Crystal & Space group & Functional & Modulus of elasticity in shear [GPa] \\
\hline
RhPt$_{3}$Sn & Cmcm, orthorhombic & ML-r2SCAN meta-GGA & 63 \\